| Crystal | Symmetry | System | Functional | Remark | Result |
|---|---|---|---|---|---|
| ordered BeSiSb1.5P0.5 | C2, #5 | Nb_Si, defect formation energy minimized over growth conditions | ML-r2SCAN with HSE06 band edges | further charges may be stable | defect formation energy at mid-gap 2.81 eV |
| Hf-Ga compound HfGa | Pm-3m, #221 | (310)-oriented surface | ML-DFT (PBEsol) | - | γ_surf 1.58 J/m² |